Surrogate-model predictions for known or invented materials (not calculations).

compound & symmetry & system & functional & remark & result \\
\hline
YNi on GaSb(110) & - & - & ML-r²SCAN & - & interface energy -0.9 J/m² \\
monoclinic LuLaSiO$_5$ & No. 14 & point defect O$_{\mathrm{i}}$ & ML-r2SCAN with HSE06 band edges & further charges may be stable & transition level above valence band (+1/0) 0.9 eV \\
monoclinic Ca$_3$Se$_2$S & No. 9 & point defect S$_{\mathrm{i}}$ & ML-r2SCAN+rVV10 with HSE06 band edges & further charges may be stable & transition level above valence band (+1/0) 0.5 eV \\
ZrRu2O5 & Cmcm & (011) surface & ML-r²SCAN & - & adsorption energy of CO by r2SCAN -2.3 eV \\
TiAl3 on InAs(110) & - & - & ML-r²SCAN & - & interface energy 1.0 J/m² \\
monoclinic InNa$_3$S$_3$ & No. 14 & - & ML-r2SCAN, quasi-harmonic to first order & - & mean linear thermal expansion at 300 K by r2SCAN 27 10⁻⁶/K \\
Sc2InBSe & P-6m2 & - & ML-PBEsol & - & resistivity at 300 K 28 μΩ cm \\
trigonal Ag$_2$Zn$_6$Mn$_6$S$_3$O$_{26}$ & No. 164 & - & ML-r2SCAN+U+rVV10 & - & predicted band gap 1.0 eV \\
monoclinic SnEuRbS$_4$ & No. 4 & - & ML-HSE06 & - & predicted band gap 1.4 eV \\
Sr$_3$Ca/amorphous HfO$_2$ gate stack & - & - & ML-r²SCAN & a learned potential made the glass; this method failed a lab check & effective work function 3.2 eV \\
trigonal KMnF$_3$ (potassium trifluoromanganate) & No. 164 & - & ML-HSE06 & - & electronic permittivity 2.1 \\
Zr$_5$Te$_4$(110)/CaPtO$_3$(110) interface & - & - & ML-r2SCAN+rVV10 with HSE06 band edges & this method failed a lab check & electron barrier 1.8 eV \\